Task: estimate the ML-r2SCAN+rVV10 result for non-crystalline Sb49Hf51 (remark: a learned potential made the glass).
Answer: energy of formation from the elements -0.42 eV per atom

Task: estimate the ML-r2SCAN+rVV10 result for amorphous Ag32Ge20In48 (remark: a learned potential made the glass).
Answer: energy of formation from the elements 0.09 eV per atom